ML estimates for known or invented materials (not simulated directly):

[ML-r²SCAN] LaCsO2 in R-3m: static dielectric constant ε0 = 24.1
[ML-r²SCAN and r²SCAN+rVV10] Te4Mo5O6 in P63/mmc: static dielectric constant ε0 = 16.8